Estimates for ideal, clean interfaces

ML-r2SCAN+rVV10 predicts that cubic LaSn3(111) on top of monoclinic TaAs2(10-1) has a work of separation of 1.27 J/m².
ML-r2SCAN+rVV10 predicts that TiSi2(111) (C49 type) with an Os(0001) overlayer (remark: this method has passed no lab check, and failed one on pairs that react) has a work of separation of 4.14 J/m².
ML-r2SCAN+rVV10 gives I-42d MgSiAs2(001) on R-3m CuAlO2(01-12) a work of separation of 1.03 J/m².
ML-r2SCAN+rVV10 gives rhombohedral Ti2O3(0001) on top of rhombohedral Ga2O3(0001) (remark: this method failed a lab check: work of separation) a work of separation of 3.42 J/m².
ML-r2SCAN+rVV10 predicts that tetragonal BaNb4O6(001) on top of cubic Pd3Sn(110) has a work of separation of 1.63 J/m².
ML-r2SCAN+rVV10 predicts that tetragonal Nb4N5(001) on top of cubic RbCl(100) (remark: this method failed a lab check: work of separation) has a work of separation of 0.56 J/m².
ML-r2SCAN+rVV10 gives cubic Fe(111) on top of monoclinic TaSe3(001) a work of separation of 2.19 J/m².
ML-r2SCAN+rVV10 gives hexagonal WC(10-10) on top of cubic Nb3Te(110) a work of separation of 5.07 J/m².
ML-r2SCAN+rVV10 gives cubic Al(110) on top of cubic Ti3AlN(100) a work of separation of 2.22 J/m².
ML-r2SCAN+rVV10 predicts that hexagonal Mg(0001) on top of orthorhombic AuSn4(010) has a work of separation of 1.14 J/m².
ML-r2SCAN+rVV10 predicts that tetragonal Hf5Te4(100) on top of cubic Cr(111) has a work of separation of 1.8 J/m².
ML-r2SCAN+rVV10 gives hexagonal InGaO3(0001) on top of rhombohedral Al4C3(0001) a work of separation of 1.26 J/m².